Compound & Functional & Electron barrier [eV] \\
\hline
Zr(0001) on orthorhombic perovskite-type LaInO3(100) & ML-r2SCAN+rVV10 with HSE06 band edges & 0.60 \\
Sn(100) on rock salt-type SrO(001) & ML-r2SCAN+rVV10 with HSE06 band edges & 2.02 \\
Sb(0001) on MgCO3(10−14) (calcite structure) & ML-r2SCAN+rVV10 with HSE06 band edges & 2.97 \\
In(101) on zabuyelite-type Li2CO3(001) & ML-r2SCAN+rVV10 with HSE06 band edges & 3.33 \\
Pb(111) on Ca-terminated orthorhombic perovskite-type CaTiO3(010) & ML-r2SCAN+rVV10 with HSE06 band edges & 1.22 \\
Zn(0001) on orthorhombic perovskite-type YAlO3(001) & ML-r2SCAN+rVV10 with HSE06 band edges & 3.28 \\
Cr(110) on rock salt-type MgO(110) & ML-r2SCAN+rVV10 with HSE06 band edges & 2.53 \\
Rh(111) on rock salt-type MgO(001) & ML-r2SCAN+rVV10 with HSE06 band edges & 3.89 \\
Pb(001) on CaZrO3(001) (orthorhombic perovskite structure) & ML-r2SCAN+rVV10 with HSE06 band edges & 1.92 \\
Ir(001) on rhombohedral perovskite-type LaAlO3(10−14) & ML-r2SCAN+rVV10 with HSE06 band edges & 2.16 \\
RuAl(110) on Sr-terminated orthorhombic perovskite-type SrHfO3(101) & ML-r2SCAN+rVV10 with HSE06 band edges & 2.39 \\
NiAl(110) on rock salt-type LiF(001) & ML-r2SCAN+rVV10 with HSE06 band edges & 5.70 \\
Au(001) on rutile-type SnO2(110) & ML-r2SCAN+rVV10 with HSE06 band edges & -0.04 \\
Os(0001) on X1 oxyorthosilicate-type La2SiO5(−101) & ML-r2SCAN+rVV10 with HSE06 band edges & 3.10 \\
Cd(0001) on rhombohedral oxyfluoride-type YOF(0001) & ML-r2SCAN+rVV10 with HSE06 band edges & 2.70 \\
Nb(110) on GaPO4(01−12) (berlinite structure) & ML-r2SCAN+rVV10 with HSE06 band edges & 2.28 \\